* CsCuMgS2 (cesium copper magnesium sulfide) (Cmme, #67), temp. 300 K: ML-r²SCAN+rVV10 isotopically pure lattice thermal conductivity 1.6 W/(m K)
* MgZn7Se8 (F-43m), at 300 K: ML-r²SCAN+rVV10 isotopically pure lattice thermal conductivity 14 W/(m K)
* SrCd5P4 (strontium cadmium phosphide) (P-1, #2), temp. 300 K: ML-DFT (r2SCAN) isotopically pure lattice thermal conductivity 0.8 W/(m K)
* Ba2CdPuO6 (barium cadmium plutonium oxide) (P21/c, #14), temp. 300 K: ML-DFT (r2SCAN) isotopically pure lattice thermal conductivity 1.9 W/(m K)
* SnZn2GeAs4 (I-4, #82), temp. 300 K: ML-DFT (r2SCAN) isotopically pure lattice thermal conductivity 17 W/(m K)
* NiPdF4 (nickel palladium fluoride) (Pmn21, #31), temp. 300 K: ML-r²SCAN+U isotopically pure lattice thermal conductivity 8 W/(m K)
* KBS2TeSe3 (C2, #5), temperature: 300: ML-r²SCAN+rVV10 mean lattice thermal conductivity with one isotope of each element at 300 K by the Boltzmann equation in r2SCAN 0.5 W/(m K)
* Sr3MnS5 (strontium manganese sulfide) (I4/mcm, #140), temp. 300 K: ML-r²SCAN+rVV10 isotopically pure lattice thermal conductivity 0.9 W/(m K)